1. Zr3Cl2 homobilayer: ML-r²SCAN+rVV10 (remark: this method failed a lab check) work of separation 0.324 J/m²
2. bilayer ScAgP2Se6: ML-r²SCAN+rVV10 (remark: this method failed a lab check) work of separation 0.253 J/m²
3. HfSeO homobilayer: ML-r²SCAN+rVV10 (remark: this method failed a lab check) work of separation 0.340 J/m²
4. LaCuP2Se6 homobilayer: ML-r²SCAN+rVV10 (remark: this method failed a lab check) work of separation 0.265 J/m²
5. bilayer Nb2Se3: ML-r²SCAN+rVV10 (remark: this method failed a lab check) work of separation 0.373 J/m²
6. bilayer CaHBr: ML-r²SCAN+rVV10 (remark: this method failed a lab check) work of separation 0.278 J/m²
7. VGa4O4F(H2O)2 homobilayer: ML-r²SCAN+rVV10 (remark: this method failed a lab check) work of separation 0.574 J/m²
8. SiP2S6 homobilayer: ML-r²SCAN+rVV10 (remark: this method failed a lab check) work of separation 0.259 J/m²
9. Nb3MnTe6 homobilayer: ML-r²SCAN+rVV10 (remark: this method failed a lab check) work of separation 0.363 J/m²
10. bilayer PtTeI2: ML-r²SCAN+rVV10 (remark: this method failed a lab check) work of separation 0.291 J/m²
11. CuC2Se2O6F6 homobilayer: ML-r²SCAN+rVV10 (remark: this method failed a lab check) work of separation 0.202 J/m²
12. bilayer Nb3Br8: ML-r²SCAN+rVV10 (remark: this method failed a lab check) work of separation 0.235 J/m²
13. PdBiBr homobilayer: ML-r²SCAN+rVV10 (remark: this method failed a lab check) work of separation 0.354 J/m²
14. Nb2PtS6 homobilayer: ML-r²SCAN+rVV10 (remark: this method failed a lab check) work of separation 0.352 J/m²
15. KF(H2S)2 homobilayer: ML-r²SCAN+rVV10 (remark: this method failed a lab check) work of separation 0.363 J/m²
16. bilayer TiO3: ML-r²SCAN+rVV10 (remark: this method failed a lab check) work of separation 0.403 J/m²
17. I2O3 homobilayer: ML-r²SCAN+rVV10 (remark: this method failed a lab check) work of separation 0.482 J/m²
18. bilayer NiSSe: ML-r²SCAN+rVV10 (remark: this method failed a lab check) work of separation 0.467 J/m²
19. bilayer YOCl: ML-r²SCAN+rVV10 (remark: this method failed a lab check) work of separation 0.266 J/m²
20. bilayer NbS2Br2: ML-r²SCAN+rVV10 (remark: this method failed a lab check) work of separation 0.224 J/m²
21. bilayer Pb5S2I6: ML-r²SCAN+rVV10 (remark: this method failed a lab check) work of separation 0.220 J/m²
22. TlTe homobilayer: ML-r²SCAN+rVV10 (remark: this method failed a lab check) work of separation 0.361 J/m²
23. Na2Ti(OLi)6 homobilayer: ML-r²SCAN+rVV10 (remark: this method failed a lab check) work of separation 0.370 J/m²
24. bilayer SnAs2Se6: ML-r²SCAN+rVV10 (remark: this method failed a lab check) work of separation 0.273 J/m²
25. bilayer BaSnF4: ML-r²SCAN+rVV10 (remark: this method failed a lab check) work of separation 0.322 J/m²
26. bilayer CrCu2Se4: ML-r²SCAN+rVV10 (remark: this method failed a lab check) work of separation 0.354 J/m²
27. ThLaTe6 homobilayer: ML-r²SCAN+rVV10 (remark: this method failed a lab check) work of separation 0.364 J/m²
28. VAgP2Se6 homobilayer: ML-r²SCAN+rVV10 (remark: this method failed a lab check) work of separation 0.263 J/m²
29. NiTe homobilayer: ML-r²SCAN+rVV10 (remark: this method failed a lab check) work of separation 0.607 J/m²
30. bilayer CrPSe3: ML-r²SCAN+rVV10 (remark: this method failed a lab check) work of separation 0.287 J/m²
31. bilayer PdCl2O6: ML-r²SCAN+rVV10 (remark: this method failed a lab check) work of separation 0.300 J/m²